crystal, symmetry, system, theory, remark, result
film of Nb₂B₃ (010) on BaMg₂Sb₂ (0001), -, -, ML-r2SCAN+rVV10 with HSE06 band edges, this method failed a lab check, electron barrier 0.1 eV
Cu5O4Br, P21/m, -, ML-r2SCAN+U+rVV10, -, bulk modulus 94 GPa
NaLa₄CoO₈, Cmmm, "(010)-oriented surface, from the bulk band edges", ML-DFT-HSE06, -, ionization energy 4.9 eV
W₂B on top of AlSb (001), -, -, ML-r2SCAN with HSE06 band edges, this method failed a lab check, electron barrier 0.9 eV
BP (100) grown on Ga₂AsP (112) [zincblende (110)], -, -, ML-r2SCAN+rVV10 with HSE06 band edges, -, valence offset (film less substrate) -0.1 eV
KNb₀.₅Sb₀.₅O₃/BiIn₀.₂₅Lu₀.₇₅O₃ heterojunction grown on PbZr₀.₇₅Sn₀.₂₅O₃(001), -, -, an ML model of a dielectric-dependent hybrid with spin–orbit coupling, this method failed a lab check, electron barrier from the first layer into the second 0.7 eV
BaCuMnTe₃, Cmcm, -, ML-r2SCAN+rVV10, -, bulk modulus 42 GPa
amorphous Hf65Ba35 oxynitride with 27% N, -, -, ML-r2SCAN+rVV10, a learned potential made the glass, Young's modulus 85 GPa
TiO2-terminated BaTiO₃ (001) (cubic perovskite structure)–Pt (111) interface, -, -, ML-r2SCAN+rVV10 with HSE06 band edges, -, electron barrier 0.5 eV
Ir dissolved in Au at 800 K, -, -, ML-DFT-r2SCAN, -, free energy of segregation to grain boundaries -0.1 eV
Pd (111)/ML ZrS₃, -, -, ML-r2SCAN+rVV10, -, unrelaxed work of separation 1.8 J/m²
Si₀.₂₅Ge₀.₇₅/Si₀.₈₇₅Sn₀.₁₂₅ heterojunction grown on Si₀.₂₁₈₇₅Ge₀.₇₈₁₂₅(110), -, -, ML-HSE06 with spin–orbit coupling, this method failed a lab check, electron barrier from the first layer into the second -0.3 eV
Zr₃Te (100)/cubic BN (111)B junction, -, -, ML-r2SCAN+rVV10, this method failed a lab check, work of separation 3.5 J/m²
C₈H₁₂N₂O₅, C2/c, -, ML-DFT-r2SCAN, -, bulk modulus 17 GPa
ZrTi₄WO₁₃, C2/m, -, ML-DFT-HSE06, -, predicted band gap 3.3 eV
Ba₂Ca₃Sn₄, P2₁/c, -, ML-DFT-r2SCAN, -, formation energy -0.8 eV per atom
"amorphous hafnium titanium magnesium oxide (Ti/(Hf+Ti+Mg) = 0.2, Mg/(Hf+Ti+Mg) = 0.14)", -, -, ML-r2SCAN+rVV10, a learned potential made the glass, Young's modulus 143 GPa
film of TiC (100) on Zn₂SiO₄ (11-20), -, -, ML-r2SCAN+rVV10 with HSE06 band edges, this method failed a lab check, electron barrier 1.8 eV
Rb₃H₂SeO₃F₅, P2/m, -, ML-DFT-r2SCAN, -, electron effective mass 0.9 electron masses
barium gadolinium niobate double perovskite, I4/m, -, ML-DFT-r2SCAN, -, shear modulus 64 GPa
Cd₄TeS₃, I-42m, (102)-oriented surface, ML-DFT-r2SCAN, -, ionization energy 6.0 eV
"amorphous zinc germanium magnesium oxide (Ge/(Zn+Ge+Mg) = 0.22, Mg/(Zn+Ge+Mg) = 0.2)", -, -, ML-r2SCAN+rVV10, a learned potential made the glass, Young's modulus 91 GPa
Mg₃Te₂I₂, Pmn2₁, -, ML-DFT-HSE06, -, predicted band gap 3.5 eV
Ge₃P₄, P6₃/m, "(11-20)-oriented surface, from the bulk band edges", ML-DFT-HSE06, -, ionization energy 5.5 eV
Gd₂WO₆, P321, (01-11)-oriented surface, ML-DFT-r2SCAN, -, surface energy 1.0 J/m²
SiC (110) (zinc blende structure)–Tl (0001) interface, -, -, ML-r2SCAN+rVV10, this method failed a lab check, work of separation 1.3 J/m²
"amorphous tellurium tantalum magnesium aluminum oxide (Ta/(Te+Ta+Mg+Al) = 0.18, Mg/(Te+Ta+Mg+Al) = 0.16, Al/(Te+Ta+Mg+Al) = 0.05)", -, -, ML-DFT-r2SCAN, a learned potential made the glass, static dielectric constant 18
Zn₂Ge₂As₃P, C2, -, ML-HSEsol, without LO-TO splitting, highest zone-center phonon 367 cm⁻¹
Zr₂Sc₄Al₂CuN₉, Cmc2₁, -, ML-r2SCANh, -, static dielectric constant 28
CdGe₆Se₇, R3m, -, ML-r2SCAN+rVV10, -, predicted band gap 0.6 eV
amorphous N34Zr33Pb33 oxide, -, -, ML-r2SCAN+rVV10, a learned potential made the glass, Young's modulus 43 GPa
ZrNb₂C₃, C2/m, -, ML-DFT-r2SCAN, -, predicted band gap 0.0 eV